Q: What does ML-r2SCAN+rVV10 give for Zr<sub>5</sub>Te<sub>4</sub>(110) grown on BaSnO<sub>3</sub>(110)?
A: The shortest distance across is 1.9 Å.